Estimated by a model fitted to DFT

bixbyite In2O3 (Ia-3), nearest-neighbour configuration of the F_i defect and Y occupying one In site | ML-HSE06 | binding energy (attraction positive) for Y_In(0) + F_i(+1) → Y_In–F_i(+1): 0.4 eV
bulk 2H-WS2, Y at a site normally held by W adjacent to As substituting for W | ML-estimated HSE06 | fixed-charge binding energy (q = -1): 0.4 eV